Crystal & Space group & Case & Functional & Remark & Result \\
\hline
Mg2SrS3 & #164 & S-site I & ML-HSE06 hybrid DFT & further charges may be stable & (0/-1) charge transition level above the VBM 3.70 eV \\
BiK18P5 & #187 & - & ML-r²SCAN+rVV10 & - & hole effective mass m_p* 5.2 m_0 \\